Read every value below as a machine-learned estimate of what the stated method would give, not as a calculation or measurement. Some random noise has been added.

For a defect pair in TiO2 (I41/amd) with one W atom in an interstitial position next to Sb substituting for O, the estimated HSE06 pairing energy (isolated neutral defects minus neutral pair, positive if bound) is about 2.0 eV.
Estimated HSE06 puts the neutral-state binding energy for the Si-on-O substitution and Y at a site normally held by Sr side by side in SrTiO3 (I4/mcm) at 2.02 eV.
Our estimated HSE06 estimate of the binding energy (energy released when two neutral defects form a neutral pair) for litharge-type SnO containing the N-on-O substitution and the Pt_i defect as nearest neighbours is 1.11 eV.
Note on the first-neighbour pair formed by the Cl-on-P substitution and one Co atom in an interstitial position in InP (F-43m): defect binding energy (pair and separate parts all uncharged, positive means bound) with estimated HSE06 is 0.5 eV.
Note that the estimated HSE06 binding energy (neutral pair relative to its separate neutral parts, positive if bound) for one Ga atom in place of a host Mo atom adjacent to the F-on-Se substitution in monolayer MoSe2 is about 2.4 eV.
System: the nearest-neighbour configuration of C occupying one O site and an interstitial Mo atom in anatase TiO2; functional: estimated HSE06; neutral complex binding energy: about 4.78 eV.
For the Li-on-Ti substitution next to F substituting for O in anatase TiO2, the defect-pair binding energy (all species neutral, positive for attraction) at the estimated HSE06 level of theory is 3.9 eV.
Estimated HSE06 predicts the binding energy (drop in energy from two distant neutral defects to one neutral pair) for the nearest-neighbour configuration of Ge on the Mg sublattice and P at a site normally held by Mg in rock-salt MgO to be about 1.24 eV.
[estimated HSE06] The defect binding energy (pair and separate parts all uncharged, positive means bound) for Ge occupying one Ti site with substitutional Cu on the Ti site as its nearest neighbour in rutile TiO2 is 0.3 eV.
For the O-on-C substitution and a single N atom replacing C side by side in SiC (F-43m) (remark: all defects neutral), the estimated HSE06 pairwise binding energy is 1.19 eV.
Modelling the In_B substitutional defect as a nearest neighbour of Al at a site normally held by B in zinc-blende BAs (remark: all defects neutral) with estimated HSE06, one finds that the defect-defect binding energy is 0.4 eV.
